Crystal; Symmetry; Method; Result
MgSe2(110) [Pa-3] grown on CdSe(0001)A [P63mc]; -; ML-r2SCAN+rVV10 with HSE06 band edges; conduction offset (film less substrate) 1.24 eV
tetragonal Rh3Pt12Zn; P4/mmm; ML-r²SCAN; hydrostatic bulk modulus 257 GPa